Rough figures, taken from calculations and perturbed at random.

For a rhombohedral MoS2 (0001)/monoclinic As2S3 (010) junction, we find the approximate r2SCAN+rVV10 with HSE06 band edges band offset CBM(MoS2) − CBM(As2S3) to be -0.17 eV.
Method: approximate r2SCAN+rVV10 with HSE06 band edges; property: band offset CBM(PbTiO3) − CBM(Bi2O2Se); structure: a tetragonal PbTiO3 (100)/tetragonal Bi2O2Se (101) junction; value: 1.97 eV.
Turning to a hexagonal CdSe (11-20)/cubic BAs (110) junction, the approximate r2SCAN+rVV10 with HSE06 band edges band offset CBM(CdSe) − CBM(BAs) amounts to about -1.78 eV.
Note on a cubic YNiSb (110)/tetragonal Ga2AsP (112) [zincblende (110)] junction: band offset CBM(YNiSb) − CBM(Ga2AsP) with approximate r2SCAN+rVV10 with HSE06 band edges is about -1.34 eV.
Approximate r2SCAN+rVV10 with HSE06 band edges band offset CBM(Ca3PN) − CBM(MoS2) for a cubic Ca3PN (110)/hexagonal MoS2 (0001) junction: about 1.6 eV.
Using approximate r2SCAN+rVV10 with HSE06 band edges, we find that the band offset CBM(ZrO2) − CBM(KAuO2) for a tetragonal ZrO2 (101)/orthorhombic KAuO2 (001) junction is about -1.6 eV.
Note on a rhombohedral Al6Ge5 (11-20)/cubic Si (111) junction: band offset CBM(Al6Ge5) − CBM(Si) with approximate r2SCAN+rVV10 with HSE06 band edges is about -0.23 eV.
The approximate r2SCAN+rVV10 with HSE06 band edges prediction for the band offset CBM(Si2N2O) − CBM(AlGaN2) of an orthorhombic Si2N2O (110)/orthorhombic AlGaN2 (010) [wurtzite (10-10)] junction is about 2.1 eV.
Density functional theory with approximate r2SCAN+rVV10 with HSE06 band edges puts the band offset CBM(HgCdTe2) − CBM(SrZrO3) for a tetragonal HgCdTe2 (001) [zincblende (100)]/cubic SrZrO3 (100) junction at -2.9 eV.
Our approximate r2SCAN+rVV10 with HSE06 band edges estimate of the band offset CBM(Bi2Te3) − CBM(Ge2Sb2Te5) for a rhombohedral Bi2Te3 (0001)/trigonal Ge2Sb2Te5 (0001) junction is -0.7 eV.
If approximate r2SCAN+rVV10 with HSE06 band edges is used for P4mm BaTiO3(100) on P-3m1 SrMg2Bi2(0001), the resulting band offset CBM(BaTiO3) − CBM(SrMg2Bi2) is about -0.8 eV.
The approximate r2SCAN+rVV10 with HSE06 band edges result for the band offset CBM(GdInO3) − CBM(AlSb) of a hexagonal GdInO3 (10-10)/cubic AlSb (100) junction (remark: 4f levels left out) is about -0.3 eV.
Note that the approximate r2SCAN+rVV10 with HSE06 band edges band offset CBM(MoSe2) − CBM(Ca2V2O7) for a hexagonal MoSe2 (0001)/triclinic Ca2V2O7 (001) junction is about -0.78 eV.
The entry for a trigonal Te (10-10)/monoclinic Bi2Se3O10 (11-1) junction records the approximate r2SCAN+rVV10 with HSE06 band edges band offset CBM(Te) − CBM(Bi2Se3O10) as about -0.94 eV.
In the approximate r2SCAN+rVV10 with HSE06 band edges description of an orthorhombic Ag2SO4 (011)/cubic InP (110) junction, the band offset CBM(Ag2SO4) − CBM(InP) is about 0.36 eV.
The band offset CBM(Si3N4) − CBM(GaAs) that approximate r2SCAN+rVV10 with HSE06 band edges assigns to a trigonal Si3N4 (10-10)/cubic GaAs (110) junction is about 2.9 eV.
At the approximate r2SCAN+rVV10 with HSE06 band edges level, the band offset CBM(Ga2O3) − CBM(BeSiN2) for C2/m Ga2O3(100) on Pna21 BeSiN2(100) is about -4.0 eV.
